Machine-learning estimates, not calculations

| Crystal | Functional | Work of separation [J/m²] |
|---|---|---|
| NdPt2(110) on top of HfRu(110) | estimated r2SCAN+rVV10 | 3.65 |
| tin diselenide (0001) on top of RbErS2(0001) | estimated r2SCAN+rVV10 | 0.38 |